compound  symmetry  functional  formation energy [eV per atom]
tetragonal Ca₁₁SrTe₄O₂₄  I4₁/a, no. 88  ML-r2SCAN+rVV10  -2.65
BaPd5Si12  C2/m  ML-r2SCAN meta-GGA  -0.29